Estimates from a network trained on simulations for materials that may not exist.

Fe7Co9 [Pm-3m] by ML-r²SCAN => B0 209 GPa
LaYPd5Ge2 [P4/mmm] by ML-r²SCAN => B0 120 GPa
Si₁₅B₁₇ [Pm] by ML-r²SCAN => B0 150 GPa
LaScSe₃ [Pnma] by ML-r2SCAN+rVV10 => B0 71 GPa